Estimated by a model fitted to DFT

Crystal; Space group; System; Method; Remark; Result
baddeleyite (ZrO2); -; hafnium-arsenic pair (Hf_Zr–As_Zr); ML-HSE06; shallow levels aren't counted; (1-/1+) charge transition level above the VBM 3.15 eV
wurtzite AlN; -; titanium-tin pair (Ti_Al–Sn_Al); estimated HSE06; -; E_bind (positive = bound) for neutral pair from neutral constituents 0.66 eV
zinc-blende InP; F-43m; Ga on P's site next to Si on In's site; surrogate HSE06; -; E_bind (positive = bound) for Ga_P^× + Si_In^• → (Ga_P–Si_In)^• 0.57 eV
beta-Si3N4; P63/m; Ge on Si's site next to Nb on Si's site; estimated HSE06; shallow levels aren't counted; acceptor ionization energy (1-/0) 4.07 eV
zinc-blende ZnSe; F-43m; diffusion of interstitial molybdenum, q=0; ML-estimated HSE06; -; migration barrier 1.05 eV
rutile SnO2; P4_2/mnm; diffusion of interstitial bromine, q=-1; ML-estimated HSE06; -; migration barrier 0.33 eV
zinc-blende GaP; -; potassium-lanthanum pair (K_i–La_Ga); surrogate HSE06; -; E_bind (positive = bound) for neutral pair from neutral constituents 0.16 eV
zircon-type HfSiO4; -; vacancy-scandium pair (V_Si–Sc_Si); estimated HSE06; -; E_bind (positive = bound) for Sc_Si′ + V_Si′′′′ → (Sc_Si–V_Si)′′′′′ -0.99 eV
monoclinic HfO2; P21/c; Sn on Hf's site next to interstitial H; estimated HSE06; shallow levels aren't counted; (3-/1-) charge transition level above the VBM 4.81 eV
rock-salt MgO; Fm-3m; diffusion of interstitial sulfur, q=-2; ML-HSE06; -; migration barrier 1.63 eV
ordered zinc-blende In0.5Ga0.5As; P-4m2; diffusion of interstitial boron, q=+3; ML-predicted HSE06; -; migration barrier 1.25 eV
zinc-blende ZnS; F-43m; vacancy-gallium pair (V_Zn–Ga_S); estimated HSE06; -; E_bind (positive = bound) for Fermi energy at the valence band edge 3.28 eV
ZrSiO4; I41/amd; P on Si's site next to interstitial Cu; ML-predicted HSE06; shallow levels aren't counted; (2-/0) charge transition level above the VBM 5.7 eV
β-Ga2O3; C2/m; Al on Ga's site next to P on O's site; ML-predicted HSE06; -; E_bind (positive = bound) for neutral pair from neutral constituents -0.23 eV
N2 O1 Si2; Cmc2_1; yttrium-tantalum pair (Y_Si–Ta_Si); estimated HSE06; -; E_bind (positive = bound) for Ta_Si′ + Y_Si′ → (Ta_Si–Y_Si)′′ -0.12 eV
InGaZnO4; P2/m; Fe on Zn's site next to S on O's site, an ordered alloy; estimated HSE06; -; E_bind (positive = bound) for Fe_Zn^• + S_O^× → (Fe_Zn–S_O)^• 0.09 eV